amorphous Lu0.6Hf0.4O1.7 on GaN
functional: ML-r²SCAN with hybrid band edges
remark: a learned potential made the glass; this method failed a lab check
CBO (Lu$_{0.6}$Hf$_{0.4}$O$_{1.7}$ minus GaN): 1.64 eV

Mg$_2$Ti$_5$Ga$_5$Ni$_6$Ru$_6$ (Pbam), pair of Ru_Mg and Mg_Ru antisite defects, charge: 0
functional: ML-r²SCAN
E$_f$ (close antisite pair): 1.38 eV

a-HfSiO$_4$ with a Sn$_3$Ru metal gate
functional: ML-r²SCAN
remark: a learned potential made the glass; this method failed a lab check
gate electrode EWF: 4.45 eV

GaNi$_{33}$IrRh$_2$ (P2$_1$/m)
functional: ML-r²SCAN
ħω_p: 4.20 eV

Y$_2$NiPd (P4/mmm)
functional: ML-r²SCAN
ħω_p: 5.75 eV

RhSnGa3La2O11 (P2_1, #4)
functional: ML-r²SCAN
low-frequency dielectric constant: 15.1

Pt(110) [Fm$\bar{3}$m]/C(110) [Fd$\bar{3}$m] junction
functional: ML-r²SCAN+rVV10
remark: this method failed a lab check
W$_{sep}$: 4.61 J/m2

a-ZrO$_2$ with an AgOs metal gate
functional: ML-r²SCAN
remark: a learned potential made the glass; this method failed a lab check
gate electrode EWF: 4.04 eV